Estimates, from a fitted model

# ML-estimated Debye θ [K]; ML-estimated formation enthalpy [eV/atom]; ML-estimated Young's modulus [GPa]; ML-estimated atomic volume Ω [Å³]
HfGe6In: 300 -0.20 110 19.25
La0.92Y0.08Cu0.4Te2: 210 -1.37 67 29.7
K0.94Ag0.06Li2As: 310 -0.66 40 22.2
KAu: 150 -0.26 25 30.5
DyCoBi: 220 -0.54 110 21.8
TaAsS2: 270 -0.91 100 19.04
GdBiSeSO: 210 -1.79 80 22.1
Dy2ZnS4: 280 -1.96 77 23.7
SmSb2Br2: 180 -1.26 40 31.2
CaCu1.76Ag0.1P2: 340 -0.66 120 16.20
NdTaPt: 190 -0.71 110 21.2
BaSbCr: 190 -0.67 54 29.4
Mn2.66Rh4.96Pt0.04B2 [P4/mbm]: 360 -0.42 220 12.21
ErAgAu4: 180 -0.46 100 18.50
Ta3CrB4C6: 640 -0.44 450 8.95
La3Fe5O12: 460 -2.56 160 12.91
YCu2Sb2S2O4: 290 -1.55 90 15.79
Ca0.53Sr0.47MnO3 [Pnma]: 580 -2.56 240 10.82
Na3IrH6 [Pnma, orthorhombic]: 330 -0.38 46 11.55
TiBiIr2: 210 -0.37 150 17.12
PtSb0.7Sn1.3 [Pnnm, orthorhombic]: 230 -0.48 120 22.3
Si0.2Sn0.8O2: 570 -2.16 260 11.22
SmMgMn: 240 -0.09 60 23.4
PtPb2BrF5: 170 -1.80 42 17.58
Zr2PdNiSb2: 280 -0.83 140 18.54
LaRu4Si12: 550 -0.49 250 14.94
Zr3Cr: 230 -0.03 90 20.3
Mn11Ge10: 420 -0.16 150 13.78
AuPt: 210 0.03 140 15.83
Ba0.92Co4Sb1.69Sn10.31: 260 -0.24 120 22.1
PrP12Pd4: 400 -0.54 150 16.96
VFeRu2: 420 -0.12 290 13.11